Approximate values from a learned model (not simulated directly)

ML-r2SCAN+rVV10 run on Cs2Ge(OH)6 in R-3 finished: heat of formation = -1.5 eV atom⁻¹
ML-r²SCAN run on ZnPdTeO6 in P-31c finished: static dielectric constant κ = 13